Output of a DFT surrogate (not calculations).

According to ML-hybrid DFT (HSE06), NaBiOSe (P4/nmm, no. 129) has an electronic permittivity of 8.3.

According to ML-DFT (r2SCAN), 66Al$_{2}$O$_{3}$-34Lu$_{2}$O$_{3}$ glass (mol%) (remark: a learned potential made the glass) has a static dielectric constant of 10.7.

According to ML-HSE06 + SOC, Hg$_{0.3125}$Zn$_{0.625}$Cd$_{0.0625}$S$_{0.625}$Se$_{0.375}$/Al$_{0.625}$Ga$_{0.375}$As on a (110) InAs$_{0.75}$P$_{0.25}$ substrate (remark: this method failed a lab check) has an electron barrier from the first layer into the second of 0.74 eV.

At the ML-DFT (r2SCAN) level, Ca$_{3}$Si$_{2}$CrN$_{6}$ (P$\bar{1}$, no. 2) shows an estimated band gap of 0.90 eV.

At the ML-r2SCAN with HSE06's shift level, La$_{0.66}$Zr$_{0.34}$O$_{0.783}$N$_{0.591}$ glass (remark: a learned potential made the glass; this method failed a lab check) shows an estimated Tauc gap of 2.98 eV.

According to ML-DFT (r2SCAN), Si$_{4}$C$_{2}$ON$_{2}$ (I4mm, no. 107) (temperature: 300 K) has an isotopically pure lattice thermal conductivity of 150 W/(m K).

According to an ML model of the study of a defect (r2SCAN+rVV10, against HSE06's band edges), the H$_{i}$ defect in orthorhombic antiperovskite Ba$_{3}$GeO (remark: further charges may be stable) has a defect's formation energy in mid-gap, under the growth that favours it of 0.58 eV.

According to ML-DFT (r2SCAN), Sr$_{2}$YIn$_{3}$O$_{6}$ (P4/mmm, no. 123) has a hole mass of 0.87 m_e.

At the ML-DFT (r2SCAN) level, Li and Ta on each other's sites in Li3TaS4 (C2/c) (charge: 0) shows an energy to exchange two nearby atoms of 1.61 eV.

At the ML-DFT (r2SCAN) level, FrScS$_{2}$ (0001) (R$\bar{3}$m, no. 166) shows a surface energy of 0.40 J/m².

According to ML-r2SCAN+rVV10, C$_{12}$H$_{8}$CdS$_{8}$ (P6$_{3}$/mmc, no. 194) has a hole mass of 4.5 m_e.

At the ML-r2SCAN+rVV10 level, CsBaVSe$_{4}$ (P2$_{1}$/m, no. 11) shows a formation energy of -1.49 eV per atom.

At the ML model of a dielectric-dependent hybrid + SOC level, LaScO$_{3}$/Ba$_{0.5}$Sr$_{0.5}$HfO$_{3}$ on a (001) BiScO$_{3}$ substrate (remark: this method failed a lab check) shows an electron barrier from the first layer into the second of -0.73 eV.

According to ML-r2SCAN+rVV10, a film of CoAl (110) on anti-CdI2-structured Nb$_{2}$C (01$\bar{1}$2) (remark: this method failed a lab check) has a work of separation of 3.35 J/m².

According to ML-r2SCAN+rVV10, Ba$_{2}$AuAs (010) (Pc, no. 7) (from the bulk band edges) has an ionization energy of 2.93 eV.

At the ML-r2SCAN with HSE06's shift level, 63.3SiO$_{2}$-25.6ZrO$_{2}$-11.1Nb$_{2}$O$_{5}$ glass (mol%) (remark: a learned potential made the glass; this method failed a lab check) shows an estimated Tauc gap of 4.77 eV.

At the ML-DFT (r2SCAN) level, Li$_{2}$MgCr$_{2}$O$_{8}$·2H$_{2}$O (C2/c, no. 15) shows an electron effective mass of 5.7 electron masses.

At the ML-DFT (r2SCAN) level, CeIrSi$_{3}$ (I4mm, no. 107) shows a phonon-limited resistivity at 300 K of 41.2 μΩ cm.

According to ML-DFT (r2SCAN), crystalline PdMo in contact with HfSiO$_{4}$ (remark: a learned potential made the glass; this method failed a lab check) has an effective work function of 4.58 eV.

At the ML-r2SCAN with HSE06 band edges level, the Al$_{C}$ defect in Sc$_{4}$C$_{3}$ (I$\bar{4}$3d, no. 220) (remark: further charges may be stable) shows a transition level above valence band (0/-1) of 0.15 eV.

According to ML-DFT (r2SCAN), Ta$_{2}$O$_{2}$(SO$_{4}$)$_{3}$ (Pna2$_{1}$, no. 33) has an electronic permittivity of 2.97.

According to ML-r2SCAN+D4, BaCaNdBiO$_{6}$ (P$\bar{1}$, no. 2) (temperature: 300) has a mean lattice thermal conductivity with one isotope of each element at 300 K by the Boltzmann equation in r2SCAN of 1.60 W/(m K).

At the ML-r2SCAN+rVV10 with HSE06 band edges level, Ag (100) on top of orthorhombic CaSnO$_{3}$ (010) (remark: this method failed a lab check) shows an electron barrier of 1.27 eV.

According to ML-DFT (r2SCAN), the WIr$_{3}$/AlN (000$\bar{1}$) interface has an interface energy of 2.67 J/m².

According to ML-HSE06 + SOC, In$_{0.8125}$Al$_{0.1875}$As$_{0.5}$P$_{0.5}$/In$_{0.4375}$Al$_{0.5625}$As on a (110) MgSe substrate (remark: this method failed a lab check) has a hole barrier from the first layer into the second of 0.00 eV.

At the ML-DFT (r2SCAN) level, Ta$_{5}$CrGa$_{2}$ (P$\bar{4}$m2, no. 115) shows an estimated band gap of 0.00 eV.

At the ML-r2SCAN+rVV10 level, the (111) face of silver bismuth selenide (AgBiSe$_{2}$) (P4$_{1}$2$_{1}$2, no. 92) shows an ionization energy of 5.01 eV.

At the ML-r2SCAN+rVV10 with HSE06 band edges level, the V$_{S}$ defect in Ca$_{2}$YAgS$_{4}$ (Pca2$_{1}$, no. 29) (remark: further charges may be stable) shows a transition level above valence band (+1/0) of 1.38 eV.

According to ML-r2SCAN+rVV10, K(110) on ZnTiO3(0001) (ilmenite structure) (remark: this method failed a lab check) has a work of separation of 1.07 J/m².

According to ML-DFT (r2SCAN), TaRh2Pd (I4/mmm) has an estimated band gap of 0.00 eV.

According to ML-HSE06 + SOC, In$_{0.1875}$Ga$_{0.8125}$As/MgS on a (110) ZnSe substrate (remark: this method failed a lab check) has an electron barrier from the first layer into the second of 0.70 eV.

At the ML-r2SCAN+rVV10 with HSE06 band edges level, a film of Rh (001) on In$_{2}$O$_{3}$ (0001) (corundum type) shows an electron barrier of -0.16 eV.